Approximate values from a learned model for known or invented materials (not calculations)

Compound; Symmetry; Method; C66 [GPa]
ZrOF2; P21; ML-DFT-r2SCAN; 63
tetragonal Mg₄NiCd₃; P4/mmm, no. 123; ML-DFT-r2SCAN; 42